Calculated results with some random noise added

beta-Ga2O3 in C2/m, C on O's site next to F on O's site by approximate HSE (remark: C_O–F_O(+5) may not be converged; the host may rearrange around C_O–F_O(+3)) -> (5+/3+) thermodynamic transition level above the valence band edge 1.65 eV